# Surrogate-model predictions (not calculations)

ML-r²SCAN+rVV10 run on monoclinic Sc6As5Te in No. 12, (100)-oriented surface finished: E_vac − E_F = 3.9 eV